Estimated by a model fitted to DFT

Crystal & Functional & Remark & Work of separation [J/m²] \\
\hline
interface between V(110) and Ca-terminated CaSnO$_3$(010) & estimated r2SCAN+rVV10 & this method failed a lab check: a work of adhesion's change between two substrates & 1.82 \\
Tm$_2$O$_2$S(0001) with a TcP$_3$(100) overlayer & estimated r2SCAN+rVV10 & - & 1.2 \\
interface between CuZn(110) and rutile-structured TiO$_2$(100) & estimated r2SCAN+rVV10 & this method failed a lab check: a work of adhesion's change between two substrates & 0.57 \\
BiI$_3$(01-12) with an orthorhombic perovskite BaTiO$_3$(010) overlayer & estimated r2SCAN+rVV10 & - & 0.5 \\
R-3m KTbS2(10-14) on Pnma LaScO3(001) & estimated r2SCAN+rVV10 & - & 0.86 \\
ZrC(100) with a W$_5$Si$_3$(100) overlayer & estimated r2SCAN+rVV10 & - & 3.36 \\
Ba$_2$SnO$_4$(001) with a Ti$_2$C(110) overlayer & estimated r2SCAN+rVV10 & this method failed a lab check: work of separation & 1.8 \\
Pm-3n Mo3Si(110) on P-6m2 WC(11-20) & estimated r2SCAN+rVV10 & - & 5.05 \\
BaZrN$_2$(001) with a ScNiBi(100) overlayer & estimated r2SCAN+rVV10 & - & 1.62 \\
Pd$_3$B(001) with a Pt(100) overlayer & estimated r2SCAN+rVV10 & - & 3.61 \\
Si$_2$N$_2$O(100) with a Pt$_3$Si(11-1) overlayer & estimated r2SCAN+rVV10 & this method failed a lab check: work of separation & 2.71 \\
SrN$_2$O$_6$(110) with an Al(110) overlayer & estimated r2SCAN+rVV10 & this method failed a lab check: work of separation & 1.82 \\
HfSiS(001) with a Lu(0001) overlayer & estimated r2SCAN+rVV10 & - & 2.09 \\
SnF$_3$(100) with a LuS(100) overlayer & estimated r2SCAN+rVV10 & this method failed a lab check: work of separation & 2.42 \\
Th(111) with a Pd(111) overlayer & estimated r2SCAN+rVV10 & - & 4.68 \\
P213 CoSi(110) on P4/mmm PdHg(101) & estimated r2SCAN+rVV10 & - & 2.3 \\
AlP(110) with a CaCd$_2$As$_2$(0001) overlayer & estimated r2SCAN+rVV10 & - & 0.77 \\
TaN(10-10) (P-62m) with a TiGa$_3$(001) overlayer & estimated r2SCAN+rVV10 & - & 3.83 \\
SrY$_2$O$_4$(101) with a Na(110) overlayer & estimated r2SCAN+rVV10 & this method failed a lab check: work of separation & 0.65 \\
Cmcm YGe(010) on P63/mmc V2AlC(0001) & estimated r2SCAN+rVV10 & - & 3.65 \\
PtAl(100) with a CuAl$_2$(101) overlayer & estimated r2SCAN+rVV10 & - & 2.88 \\
CaMg$_2$N$_2$(10-11) with a Nb$_3$B$_2$(111) overlayer & estimated r2SCAN+rVV10 & this method failed a lab check: work of separation & 2.05 \\
Pbcn Mo2C(010) on I4/mcm CoSn2(100) & estimated r2SCAN+rVV10 & - & 2.67 \\
interface between Fe(110) and Si-terminated V$_3$Si(111) & estimated r2SCAN+rVV10 & this method has passed no lab check, and failed one on pairs that react & 4.25 \\
Zr$_5$Si$_3$(10-11) with a CuAl$_2$(211) overlayer & estimated r2SCAN+rVV10 & - & 3.32 \\
MgO(100) with a PtTe$_2$(0001) overlayer & estimated r2SCAN+rVV10 & this method failed a lab check: work of separation & 0.35 \\
BaPdS$_2$(110) with a MgPSe$_3$(0001) overlayer & estimated r2SCAN+rVV10 & - & 0.34 \\
In$_2$Ge$_2$O$_7$(110) with a TiAl$_3$(001) overlayer & estimated r2SCAN+rVV10 & this method failed a lab check: work of separation & 2.63 \\
AgI(100) with a cubic TaN(100) overlayer & estimated r2SCAN+rVV10 & this method failed a lab check: work of separation & 0.64 \\
ScB$_2$(0001) with a ScSe(100) overlayer & estimated r2SCAN+rVV10 & - & 3.32 \\
Ta$_3$B$_2$(100) with a Ti$_3$AlC$_2$(0001) overlayer & estimated r2SCAN+rVV10 & - & 4.37 \\
P63/mmc PtSb(10-11) on R-3m SrCN2(01-12) & estimated r2SCAN+rVV10 & this method failed a lab check: work of separation & 0.71 \\